ML estimates for known or invented materials (not simulated directly).

[ML-r2SCAN+rVV10] monoclinic K₃Sc₂TiTe₆ (101) surface (space group C2/m): surface energy = 0.4 J/m2
[ML-r2SCAN+U] Mg5Ta4Ni12Te3O36 (space group P-1): predicted band gap = 2.8 eV
[ML-r2SCAN] crystalline Sc₃Zn/Al₂O₃ gate stack (remark: a learned potential made the glass): unrelaxed work of separation = 4.3 J/m²
[ML-r2SCAN with HSE06 band edges] AgZn on ZnS(110) (remark: this method failed a lab check): electron barrier = 1.6 eV
[ML-r2SCAN+rVV10 with HSE06 band edges] trigonal BaMg₂As₂(0001) on top of tetragonal K₂PdCl₄(111): valence offset (film less substrate) = 2.3 eV
[ML-r2SCAN] triclinic Sr₄CaSi₂Ni₃Ge (space group P1): plasma frequency = 2.2 eV
[ML-r2SCAN+rVV10 with HSE06 band edges] 1L-MoSi₂N₄ on a HfN(100) electrode (remark: this method failed a lab check): electron barrier = -0.1 eV
[ML-r2SCAN] amorphous Ta48Bi43Ti9 oxide (remark: a learned potential made the glass): static dielectric constant = 25
[an ML model of a learned potential] amorphous Te-Se-Ge-Sb (19 at.% Se, 12 at.% Ge and 10 at.% Sb, balance Te): density = 5.3 g/cm³
[ML-r2SCAN+rVV10] amorphous Sb-S-Si (37 at.% S and 24 at.% Si, balance Sb) (remark: a learned potential made the glass): density = 3.7 g/cm³
[ML-r2SCAN] hexagonal Ti₃NbGe₂ (112̄2) surface (space group P6₃/mcm): surface energy = 2.1 J/m2
[ML-r2SCAN+rVV10] amorphous KSiGeON (24.4 at.% K, 17.9 at.% Si, 7.5 at.% Ge, 25.1 at.% O and 25.1 at.% N) (remark: a learned potential made the glass): formation energy = -1.6 eV/atom